* rhombohedral calcium zinc oxide (CaZnO2) (R-3m, rhombohedral), Ca_Zn + Zn_Ca antisite pair, charge: 0: ML-r²SCAN energy to exchange two nearby atoms 0.21 eV